Gallium on the beryllium site in antifluorite Be$_{2}$C was studied in ML-r2SCAN with HSE06 band edges (remark: further charges may be stable), where its (+1/0) defect level above the top of the valence band equals 1.9 eV.